Estimates, from a fitted model

# ML-estimated forbidden gap [eV]; ML-estimated high-frequency relative permittivity; ML-estimated enthalpy of formation [eV per atom]; ML-estimated compression modulus [GPa]; ML-estimated volume per atom [Å³]
CdSnSb2 (I-42d, #122) | 0.10 16.7 -0.05 48 33.9
CsGeCrS4 | 1.7 5.2 -0.94 25 26.0
NiSe4Ag2Ge | 1.0 11.5 -0.25 48 22.9
Tb0.16Bi0.84VO4 | 2.6 5.3 -2.13 80 13.83
Cs2ZnS2 | 4.0 3.67 -1.30 21 32.8
RbMgSbSe3 | 1.8 5.7 -0.97 21 30.0
Ca0.8Mg0.2Al2S4 | 4.4 4.68 -1.63 48 21.3
K0.96Rb0.04F | 10.4 1.84 -2.95 31 19.48